# Surrogate-model predictions for possibly hypothetical materials

[ML-r2SCAN+rVV10] non-crystalline (Bi₀.₆Ga₀.₄)₂O₃ (remark: a learned potential made the glass): modulus of elasticity in tension = 54 GPa
[ML-r2SCAN+rVV10] non-crystalline Al-Zr-Sc-O (cation ratio Al:Zr:Sc = 54:38:8) (remark: a learned potential made the glass): modulus of elasticity in tension = 145 GPa
[ML-r2SCAN+rVV10] non-crystalline antimony-tellurium (61 at.% Sb and 39 at.% Te) (remark: a learned potential made the glass): modulus of elasticity in tension = 25.0 GPa
[ML-r2SCAN+rVV10] amorphous Ba71C29 at 2.347 g/cm³ (remark: a learned potential made the glass): modulus of elasticity in tension = 27.4 GPa
[ML-r²SCAN] amorphous tungsten-zirconium-boron (60 at.% W, 23 at.% Zr and 17 at.% B) (remark: a learned potential made the glass; the modulus is about 15% above a fully relaxed glass's): modulus of elasticity in tension = 182 GPa
[ML-r2SCAN+rVV10] non-crystalline Ti-doped BaO (18 cation % Ti) (remark: a learned potential made the glass): modulus of elasticity in tension = 41.5 GPa
[ML-r2SCAN+rVV10] non-crystalline gallium-germanium-tellurium-selenium (29 at.% Ga, 7 at.% Ge, 43 at.% Te and 21 at.% Se) (remark: a learned potential made the glass): modulus of elasticity in tension = 27.0 GPa
[ML-r²SCAN] amorphous Fe80B13Ni7 (remark: a learned potential made the glass; the modulus is about 15% above a fully relaxed glass's): modulus of elasticity in tension = 158 GPa
[ML-r2SCAN+rVV10] non-crystalline Hf-Sr-Y-O (cation ratio Hf:Sr:Y = 73:22:5) (remark: a learned potential made the glass): modulus of elasticity in tension = 116 GPa
[ML-r2SCAN+rVV10] amorphous In41Ge32Zn20Al7 oxide (remark: a learned potential made the glass): modulus of elasticity in tension = 95 GPa
[ML-r2SCAN+rVV10] amorphous hafnium-yttrium-boron (56 at.% Hf, 14 at.% Y and 30 at.% B, density 2.700 g/cm³) (remark: a learned potential made the glass): modulus of elasticity in tension = 133 GPa
[ML-r2SCAN+rVV10] non-crystalline arsenic-tellurium-sulfur (9 at.% As, 86 at.% Te and 5 at.% S) (remark: a learned potential made the glass): modulus of elasticity in tension = 18.9 GPa